ML estimates for materials that may not exist

ML-r²SCAN run on MgZnIn14 (P4/mmm, #123) finished: shear modulus = 5.5 GPa
ML-r²SCAN run on amorphous Si76Y15Ta9 oxide (remark: a learned potential made the glass) finished: predicted gap with tail states = 4.33 eV